# Predictions of a model fitted to DFT

At the ML-r2SCAN on a learned potential's paths level, vacancy-mediated Rh self-diffusion in Cr2Rh9Zn (P4/mmm) (path: the easiest) shows a migration energy of 1.56 eV.
At the ML-r2SCAN and r2SCAN+rVV10 level, Li3LaI6 (C2/m) shows a static dielectric constant ε_0 of 10.7.
According to ML-r2SCAN+rVV10, In8H8O2Se2 (P-1) has a hole effective mass m_h* of 0.84 m0.
According to ML-RPBE, a (121)-oriented surface of Pd3Sb (I-4) has an E_ad of H using RPBE of -0.27 eV.
At the ML-DFT (r2SCAN) level, a neutral missing O atom in TiGe2O6 (P-31m) (O-rich chemical potentials) shows an energy of formation of 4.81 eV.
At the ML-DFT (r2SCAN) level, CuGeS2 (I-42d) shows an estimated energy band gap of 0.00 eV.
According to ML-DFT (r2SCAN), a (011)-oriented surface of LaAsTe3 (Pna21) has an ionisation energy of 5.04 eV.
At the ML-r2SCAN+D4 level, AlFe5MoS10 (F-43m) shows a shear modulus G of 34.6 GPa.